Properties predicted by machine learning for materials that may not exist.

NaF(001) (rock salt type) covered by Ca(001) by ML-r²SCAN+rVV10 (remark: this method failed a lab check) → work of interfacial separation per unit area 0.27 J m⁻²
TiSi2(001) (C54 structure) covered by Mo(110) by ML-r²SCAN+rVV10 (remark: this method failed a lab check) → work of interfacial separation per unit area 4.62 J m⁻²
BaO-terminated BaSnO3(001) (cubic perovskite type) covered by Ta(110) by ML-r²SCAN+rVV10 (remark: this method failed a lab check) → work of interfacial separation per unit area 1.23 J m⁻²
B-terminated ScB2(11−21) (aluminium diboride type) covered by Pd(111) by ML-r²SCAN+rVV10 (remark: this method failed a lab check) → work of interfacial separation per unit area 4.43 J m⁻²
ReB2(11−20) (rhenium diboride type) covered by Ag(001) by ML-r²SCAN+rVV10 (remark: this method failed a lab check) → work of interfacial separation per unit area 2.79 J m⁻²
NaCl(001) (rock salt type) covered by Tl(0001) by ML-r²SCAN+rVV10 (remark: this method failed a lab check) → work of interfacial separation per unit area 0.26 J m⁻²
RuAl(110) on MoSi2(110) (molybdenum disilicide structure) by ML-r²SCAN+rVV10 (remark: this method failed a lab check) → work of interfacial separation per unit area 4.36 J m⁻²
BeAl2O4(100) (olivine type) covered by Ca(111) by ML-r²SCAN+rVV10 (remark: this method failed a lab check) → work of interfacial separation per unit area 1.89 J m⁻²
B-terminated AlB2(0001) (aluminium diboride type) covered by Pt(111) by ML-r²SCAN+rVV10 (remark: this method failed a lab check) → work of interfacial separation per unit area 4.13 J m⁻²
CoAl(110) on Y2SiO5(001) (X2 oxyorthosilicate structure) by ML-r²SCAN+rVV10 (remark: this method failed a lab check) → work of interfacial separation per unit area 1.09 J m⁻²
Sn(100) on Bi2O3(010) (bismite structure) by ML-r²SCAN+rVV10 (remark: this method failed a lab check) → work of interfacial separation per unit area 0.45 J m⁻²
V2C(111) (ζ-Fe2N type) covered by Ni(111) by ML-r²SCAN+rVV10 (remark: this method failed a lab check) → work of interfacial separation per unit area 4.03 J m⁻²